Machine-learning estimates, not calculations

With estimated r2SCAN+rVV10, we obtain for a film of pyrite-type PdAs2(110) on orthorhombic BaMgF4(010) (remark: this method failed a lab check: work of separation) a work of separation W_sep of 0.4 J/m^2.

With estimated r2SCAN+rVV10, we obtain for a film of MAX-phase Ti2GaN(0001) on tetragonal Ag2BaGeS4(100) (remark: this method failed a lab check: work of separation) a work of separation W_sep of 2.88 J/m^2.

Calculations on a film of tetragonal Sr2Nb5O9(001) on tetragonal SrS2(112) with estimated r2SCAN+rVV10 (remark: this method failed a lab check: work of separation) yield a work of separation W_sep of 1.05 J/m^2.

Calculations on I4/mcm RbN3(001) on I4/mmm BaO2(001) with estimated r2SCAN+rVV10 yield a work of separation W_sep of 0.36 J/m^2.

Calculations on a film of monoclinic V2Se9(110) on orthorhombic CaZrO3(010) with estimated r2SCAN+rVV10 yield a work of separation W_sep of 0.76 J/m^2.

With estimated r2SCAN+rVV10, we obtain for W(110)/BaF2(110) (remark: this method failed a lab check: a work of adhesion's change between two substrates) a work of separation W_sep of 0.61 J/m^2.

Calculations on a film of cubic Sc3InN(111) on hexagonal PtSb(10-10) with estimated r2SCAN+rVV10 yield a work of separation W_sep of 2.43 J/m^2.

Calculations on a film of fcc Al(110) on CsCl-type PrHg(111) with estimated r2SCAN+rVV10 yield a work of separation W_sep of 2.09 J/m^2.

Calculations on I4/mmm MoSi2(101) on F-43m BeSe(110) with estimated r2SCAN+rVV10 (remark: this method failed a lab check: work of separation) yield a work of separation W_sep of 0.83 J/m^2.

With estimated r2SCAN+rVV10, we obtain for a film of hexagonal NiSb(0001) on tetragonal YSi2(001) a work of separation W_sep of 3.31 J/m^2.

Calculations on CuPd(110) on NiGe(011) (MnP structure) with estimated r2SCAN+rVV10 (remark: this method has passed no lab check, and failed one on pairs that react) yield a work of separation W_sep of 3.06 J/m^2.

Calculations on P63/m Nb3Se4(10-10) on P41212 SiO2(001) with estimated r2SCAN+rVV10 (remark: this method failed a lab check: work of separation) yield a work of separation W_sep of 1.38 J/m^2.